NbY3O7 (011) surface in Cmcm, orthorhombic, from the bulk band edges by ML-HSE => valence band maximum below the vacuum level 7.1 eV
Bi2YO4I (001) surface in P4/mmm, tetragonal, from the bulk band edges by ML-HSE => valence band maximum below the vacuum level 7.1 eV